Machine-learning estimates, not calculations

| Formula | Method | Remark | Interfacial work of separation [J/m2] |
|---|---|---|---|
| Ba₂OTe(001) with an orthorhombic BiVO₄(010) overlayer | ML-r2SCAN+rVV10 | - | 0.8 |
| Pb(111) on GeO2(100) (rutile structure) | ML-r2SCAN+rVV10 | this method failed a lab check: a work of adhesion's change between two substrates | 0.5 |
| I-42d AgInS2(101) on F-43m CdSe(100) | ML-r2SCAN+rVV10 | - | 0.6 |
| Pb(001)/tugarinovite-type MoO₂(010) | ML-r2SCAN+rVV10 | this method has passed no lab check, and failed one on pairs that react | 0.6 |
| Rb₂S(110) with an Ag(110) overlayer | ML-r2SCAN+rVV10 | this method failed a lab check: work of separation | 0.6 |
| R-3 MnTiO3(10-14) on I-42d CuBSe2(101) | ML-r2SCAN+rVV10 | - | 0.7 |
| rhombohedral GeTe(11-20) with a Mo₃B₂(201) overlayer | ML-r2SCAN+rVV10 | this method failed a lab check: work of separation | 2.3 |
| Pm-3m LaMg(100) on Fm-3m Cu(110) | ML-r2SCAN+rVV10 | - | 2.5 |
| SrHg(110) with a CoPt(001) overlayer | ML-r2SCAN+rVV10 | - | 2.8 |
| Ru(10-11) with a TaGe₂(10-11) overlayer | ML-r2SCAN+rVV10 | - | 4.4 |
| WB(112) with a CuAl(001) overlayer | ML-r2SCAN+rVV10 | - | 3 |
| ZrS₂(0001) with a Zr₃AlN(010) overlayer | ML-r2SCAN+rVV10 | this method failed a lab check: work of separation | 2.5 |
| rhombohedral Ga₂O₃(01-12) with a PdCoO₂(01-15) overlayer | ML-r2SCAN+rVV10 | this method failed a lab check: work of separation | 1.4 |
| InTe(100) with a NiB(010) overlayer | ML-r2SCAN+rVV10 | - | 1.1 |
| LuVO₄(110) with a BaNb₄O₆(001) overlayer | ML-r2SCAN+rVV10 | this method failed a lab check: work of separation | 1.1 |
| Ti(0001)/CrB-type VB(111) | ML-r2SCAN+rVV10 | this method has passed no lab check, and failed one on pairs that react | 5.4 |